Values estimated by a neural network (not first-principles results)

Li_In in Na3InO3 (P21/c) (in the growth that favours it most) was studied in ML-r2SCAN with HSE06 band edges (remark: further charges may be stable), where its formation energy with Fermi level in mid gap equals 1.6 eV.
Within ML-r2SCAN with HSE06 band edges, H_Ta in TaN2H (R3m) (in the growth that favours it most) (remark: further charges may be stable) is found to have a formation energy with Fermi level in mid gap of 4.6 eV.
Ni_Zn in Cu2ZnSiTe3S (Cm) (in the growth that favours it most) was studied in ML-r2SCAN with HSE06 band edges (remark: further charges may be stable), where its formation energy with Fermi level in mid gap equals 0.8 eV.
V_Mo in IrMoS4 (Cmm2) (in the growth that favours it most) was studied in ML-r2SCAN+rVV10 with HSE06 band edges (remark: further charges may be stable), where its formation energy with Fermi level in mid gap equals 3.2 eV.